1. interface between IrOs and a-ZrO<sub>2</sub>: ML-r2SCAN meta-GGA (remark: a learned potential made the glass) work of adhesion W<sub>ad</sub> for rigid separation 2.3 J/m2
2. Nb3SBr7 (P3m1), interstitial H: ML-DD-RSH-CAM (remark: further charges may be stable) charge-state transition level (+1/0) referenced to the VBM 0.9 eV